Please note that all values here are machine-learned estimates of the indicated method's results, not actual calculations or measurements. Some random noise has been added.

The surrogate HSE06 pair dissociation energy (energy needed to split the neutral pair into isolated neutral defects) for the Mn_i defect and one W atom in place of a host Ge atom side by side in Ge is 2.4 eV.
We report the surrogate HSE06 neutral-pair binding energy (positive when the pair is more stable than its separate neutral parts) for a complex of Mg substituting for Si and a single Au interstitial at nearest-neighbour separation in SiGe (F-43m) as about 1.35 eV.
When SiGe (F-43m) containing Mn occupying one Si site and interstitial Ru as nearest neighbours is treated with surrogate HSE06, the complex binding energy (sum of the two neutral formation energies minus that of the neutral pair) is 2.2 eV.
We consider the Ru_i defect added to the vacancy-centred BV cluster in germanium, for which the surrogate HSE06 attachment energy (one extra neutral interstitial joining a neutral cluster, positive if bound) is 4.7 eV.
At the surrogate HSE06 level, the neutral complex binding energy for Co on a host lattice site with an extra Pd atom between lattice sites as its nearest neighbour in Ge is 1.1 eV.
For a system consisting of the nearest-neighbour configuration of F at an interstitial site and N on the Ge sublattice in SiGe, ordered as zinc blende (the real alloy is random) (remark: all defects neutral), the surrogate HSE06 defect-pair binding energy is about 3.0 eV.
For the sequential binding energy (energy with which the preformed neutral cluster holds one further neutral interstitial) of the Cl_i defect added to a complex of one vacancy and four Bi on adjoining lattice sites in Ge, surrogate HSE06 yields 0.7 eV.
